Properties predicted by machine learning for materials that may not exist (not first-principles results):

Task: estimate the ML-r2SCAN+rVV10 result for amorphous Zn-Ga-In-O (cation ratio Zn:Ga:In = 56:30:14) (remark: a learned potential made the glass).
Answer: average coordination number of the cations 4.45